Crystal & Functional & Remark & Hole barrier from the first layer into the second [eV] \\
\hline
Ba0.5Ca0.5HfO3/KTa0.5Nb0.5O3 on SrSnO3(001) & an ML model of a dielectric-dependent hybrid + spin-orbit coupling & this method failed a lab check & -0.4 \\
junction between β-Ga2O3 and β-Al0.75In0.5Ga0.75O3 grown on β-In0.5Ga1.5O3(−201) & an ML model of a dielectric-dependent hybrid + spin-orbit coupling & this method failed a lab check & -0.1 \\
SrSnO3/KSbO3 on BaSnO3(001) & an ML model of a dielectric-dependent hybrid + spin-orbit coupling & this method failed a lab check & -0.4 \\
junction between AgTa0.25Nb0.75O3 and SrHf0.5Sn0.5O3 grown on SrSnO3(001) & an ML model of a dielectric-dependent hybrid + spin-orbit coupling & this method failed a lab check & 1.4 \\
β-Al1.25In0.5Ga0.25O3/β-In0.5Ga1.5O3 on β-Ga2O3(−201) & an ML model of a dielectric-dependent hybrid + spin-orbit coupling & this method failed a lab check & -0.2 \\
junction between β-Al1.25In0.25Ga0.5O3 and β-Al1.5In0.25Ga0.25O3 grown on β-Al0.25Ga1.75O3(001) & an ML model of a dielectric-dependent hybrid + spin-orbit coupling & this method failed a lab check & 0.1 \\
junction between NaTa0.5Sb0.5O3 and Ca0.5Pb0.5Hf0.25Ge0.75O3 grown on NaSbO3(001) & an ML model of a dielectric-dependent hybrid + spin-orbit coupling & this method failed a lab check & -1.8 \\
junction between PbHfO3 and SrZr0.25Sn0.75O3 grown on YInO3(001) & an ML model of a dielectric-dependent hybrid + spin-orbit coupling & this method failed a lab check & 1.4 \\
junction between SrHfO3 and Ba0.5Pb0.5HfO3 grown on CaZrO3(001) & an ML model of a dielectric-dependent hybrid + spin-orbit coupling & this method failed a lab check & -0.9 \\
junction between β-Al1.5In0.25Ga0.25O3 and β-Al0.25In0.5Ga1.25O3 grown on β-Al1.25In0.25Ga0.5O3(−201) & an ML model of a dielectric-dependent hybrid + spin-orbit coupling & this method failed a lab check & -0.6 \\
junction between PbSnO3 and BaZrO3 grown on BaTiO3(001) & an ML model of a dielectric-dependent hybrid + spin-orbit coupling & this method failed a lab check & 0.8 \\
junction between La0.5Bi0.5Ga0.5Y0.5O3 and PbHfO3 grown on PbSnO3(001) & an ML model of a dielectric-dependent hybrid + spin-orbit coupling & this method failed a lab check & -0.3 \\